Crystal  Space group  Functional  Remark  Result
amorphous SiO2/HfO2 interface modified by an oxide layer of 50 at.% Sr and 50 at.% Th on a cation basis  -  ML-DFT-r2SCAN  a learned potential made the glass; this method failed a lab check; the HfO2 is largely crystalline  shift in threshold voltage -0.80 V
ZnInAsTe  Pca21  ML-DFT-r2SCAN  -  estimated energy band gap 0.9 eV
KTaxSb1−xO3 (x = 0.5)/PbHfxTi1−xO3 (x = 0.25) heterojunction, (001) orientation, at the in-plane lattice constant of LaAlO3  -  an ML model of a dielectric-dependent hybrid + spin-orbit coupling  this method failed a lab check  Ev(KTa0.5Sb0.5O3) - Ev(PbHf0.25Ti0.75O3) -1.9 eV
RbGaF4  Pnma  ML-r2SCAN+rVV10  -  effective mass of electrons 0.6 mₑ
C9H13N3O  P-1  ML-r2SCAN+rVV10  -  valence-band hole effective mass 8 mₑ
BaSnO3/KTaO3 heterojunction, (001) orientation, at the in-plane lattice constant of KNbO3  -  an ML model of a dielectric-dependent hybrid + spin-orbit coupling  this method failed a lab check  Ec(KTaO3) - Ec(BaSnO3) 0.4 eV
Sr3IBr6Cl2  P-1  ML-G0W0 with spin-orbit coupling  -  estimated energy band gap 3.3 eV
amorphous Si52Al33Co11Ta4 oxynitride with 12% N  -  ML-r2SCAN with HSE06's shift  a learned potential made the glass; this method failed a lab check  estimated optical gap E_opt from Tauc extrapolation 4.8 eV